Machine-learning estimates, not calculations

formula  space group  case  theory  result
SiC  P63mc  lutetium hopping via vacancies, 4H, on C's site, paired with a vacancy of C, charge -1  surrogate HSE06  migration barrier 4.71 eV
monoclinic HfO2  P21/c  Si on O's site next to a vacancy of O  estimated HSE06  complex binding energy for total charge +4 0.66 eV